Estimated by a model fitted to DFT

α-quartz silica (space group P3221, No. 154), zinc replacing silicon neighboring carbon replacing oxygen | ML-DFT-HSE06 (remark: shallow levels aren't counted) | (0/-) defect level above the top of the valence band 4.32 eV
HZO (space group Pc, No. 7), tungsten replacing zirconium neighboring silver replacing zirconium, compositionally ordered alloy | ML-DFT-HSE06 (remark: shallow levels aren't counted) | (-/2-) defect level above the top of the valence band 3.68 eV
4H-SiC (space group P63mc), O on Si's site next to interstitial Ni | ML-predicted DFT-HSE06 (remark: shallow levels aren't counted) | (-/2-) defect level above the top of the valence band 2.71 eV
monoclinic hafnium oxide, strontium replacing hafnium neighboring silver replacing hafnium | estimated DFT-HSE06 (remark: shallow levels aren't counted) | (2-/3-) defect level above the top of the valence band 1.69 eV
monoclinic ZrO2 (space group P21/c), Mg on Zr's site next to Na on Zr's site | ML-DFT-HSE06 (remark: shallow levels aren't counted) | (-/3-) defect level above the top of the valence band 1.64 eV
theta-alumina (space group C2/m, No. 12), vanadium interstitial neighboring an oxygen interstitial | ML-DFT-HSE06 (remark: shallow levels aren't counted) | (-/2-) defect level above the top of the valence band 6.41 eV
monoclinic gallium oxide, titanium replacing gallium neighboring boron replacing gallium | ML-DFT-HSE06 (remark: shallow levels aren't counted) | (2+/+) defect level above the top of the valence band 0.29 eV
diamond cubic silicon (space group Fd-3m, No. 227), lithium interstitial neighboring a chromium interstitial | estimated DFT-HSE06 (remark: shallow levels aren't counted) | (2+/+) defect level above the top of the valence band 0.63 eV